Estimates, from a fitted model

- F₂: ML-estimated elastic constant C12 ~ 0.78 GPa
- As₂Mg: ML-estimated elastic constant C12 ~ 36.8 GPa